Estimates, from a fitted model

compound | ML-estimated static dielectric constant
Li2SrMgP2O8 = 9
Cr3Ag2O10 = 9
Au0.9Bi0.1F = 11
Ca2Gd4CoSi2S13 = 15
Ca2TiSnO6 = 34
Ba1.8Ca0.2YbNbCe0.018O6.04 = 35
CrEuYb3S2O5 = 16
La3Ba4CsO9 = 28